# Values estimated by a neural network for known or invented materials (not simulated directly)

1. monoclinic ScTaO4(110) on a cubic LaAlO3(110) substrate: ML-r2SCAN+rVV10 (remark: this method failed a lab check) work of interfacial separation 1.90 J m-2
2. Fm-3m HgF2(100) on Pn-3m Cu2O(110): ML-r2SCAN+rVV10 with HSE06 band edges valence band offset E_v(film) − E_v(substrate) -1.60 eV
3. In0.25Al0.4375Ga0.3125N–GaN heterointerface grown on Cd0.0625Zn0.9375O(0001): ML-HSE06+SOC (remark: this method failed a lab check) valence band offset E_v(first layer) − E_v(second layer) -0.13 eV
4. Al0.125Ga0.875As0.6875P0.3125–GaP heterointerface grown on GaAs(001): ML-HSE06+SOC (remark: this method failed a lab check) valence band offset E_v(first layer) − E_v(second layer) 0.12 eV
5. GeO2Y3 [P2/c], v_O[0], O-rich: ML-GGA-PBEsol energy of formation 6.36 eV
6. PSi [Cmc2_1], S_P: ML-r2SCAN+rVV10 with HSE06 band edges (remark: further charges may be stable) (0/−) defect level above the top of the valence band 1.56 eV
7. monoclinic Ni3Sn4(001) deposited on YNiS(110) (F-43m): ML-r2SCAN+rVV10 with HSE06 band edges (remark: this method failed a lab check) Schottky barrier Φ_n 0.54 eV
8. Cmcm InPO4(011) on Fm-3m CaO(100): ML-r2SCAN+rVV10 with HSE06 band edges valence band offset E_v(film) − E_v(substrate) -1.68 eV
9. Li6HgCl8 [Fm-3m]: ML-HSE estimated electronic band gap 3.99 eV
10. Ba4Sb2S [I-42d], (100) surface: ML-r²SCAN ionization energy 3.33 eV
11. KTaxNb1−xO3 (x = 0.75)–PbZrO3 heterointerface grown on K0.5Ag0.5NbO3(001): an ML model of a dielectric-dependent hybrid+SOC (remark: this method failed a lab check) conduction band offset E_c(second layer) − E_c(first layer) 0.71 eV
12. CsGeOS2Tl [C2/m]: ML-HSE high-frequency dielectric constant ε_∞ 4.10
13. InxAl1−xAs (x = 0.125)–GaAs1−xSbx (x = 0.1875) heterointerface grown on GaAs(001): ML-HSE06+SOC (remark: this method failed a lab check) valence band offset E_v(first layer) − E_v(second layer) -0.75 eV
14. (131) C14H12InN5O8 surface [Aea2], from the bulk band edges: ML-r²SCAN ionization energy 6.54 eV
15. GaNaP2S6 [Fdd2]: ML-DD-r2SCANH with spin-orbit coupling estimated electronic band gap 4.04 eV
16. ordered CdTe0.25Se0.75 [I-42m], Se_i, in the growth that favours it most: ML-r2SCAN+rVV10 with HSE06 band edges (remark: further charges may be stable) formation energy (E_F = E_g/2) 1.71 eV
17. amorphous Si63Ta27Ti10 oxynitride with 22% N: ML-r²SCAN (remark: a learned potential made the glass) formation energy per atom -2.45 eV/atom
18. BCaN2Na [C2]: ML-rev-vdW-DF2 estimated electronic band gap 2.05 eV
19. amorphous silicon lanthanum aluminum oxynitride (Si0.43La0.41Al0.16O0.912N0.535): an ML model of a learned potential density 4.59 g cm⁻³
20. largely disordered Tc3Pb/ZrO2 interface: ML-r²SCAN (remark: a learned potential made the glass) work of separation W_sep without relaxation 1.01 J m-2
21. ordered Ba0.5Sr1.5Pt [C2/m]: ML-r²SCAN ΔE_f -0.67 eV/atom
22. AlBa2Ca3Pt4 [P2/m]: ML-r²SCAN G-modulus 19.2 GPa
23. BeMg3S4 [R3m]: ML-HSE estimated electronic band gap 4.09 eV
24. Al6Pt4Sm [P-6m2]: ML-GGA-PBEsol (remark: 4f levels left out) estimated electronic band gap 0.00 eV
25. Ba3Be10Ge10O35Sr2 [C2/c]: ML-r2SCAN, quasi-harmonic to first order α_V/3 at 300 K (r2SCAN) 5.7 ×10⁻⁶ K⁻¹
26. Ca2GdO6Sb [Pc], at 300 K: ML-r²SCAN monoisotopic lattice thermal conductivity 2.16 W/(m·K)
27. C9Cu2GaRb [Fmmm]: ML-r2SCAN+rVV10 ΔE_f 0.00 eV/atom
28. In0.9375Ga0.0625As/In0.1875Ga0.8125P0.5Sb0.5 on InP(001): ML-HSE06+SOC (remark: this method failed a lab check) valence band offset E_v(first layer) − E_v(second layer) -0.13 eV
29. (10-13) Cs2H6IrNa surface [P-3m1]: ML-RPBE RPBE ΔE_ads(*H) 0.45 eV
30. trirutile O6Ta2Zn: ML-r2SCAN+U, with HSE06's ε∞ static k value 39.4
31. Ho9Zn4 [I4/m]: ML-r²SCAN G-modulus 26.9 GPa
32. Ir8Si3Sr10Zn10 [I4mm]: ML-r²SCAN bulk modulus B_0 53 GPa